Rough figures, taken from calculations and perturbed at random

Crystal	System	Method	Binding energy (positive if they attract) (La_Hf(-1) + N_O(+2) → La_Hf–N_O(+1)) [eV]
polar orthorhombic HfO2	La on Hf's site next to N on O's site	approximate HSE06	0.66